ML-r2SCAN, quasi-harmonic to first order gives Th5C4 (R-3m, no. 166) a mean linear thermal expansion coefficient at 300 K from r2SCAN of 7.2 ×10⁻⁶ K⁻¹. ML-r2SCAN, quasi-harmonic to first order predicts that Cr5Cu3Bi2O17 (Pmmm) has a mean linear thermal expansion coefficient at 300 K from r2SCAN of 7.7 ×10⁻⁶ K⁻¹.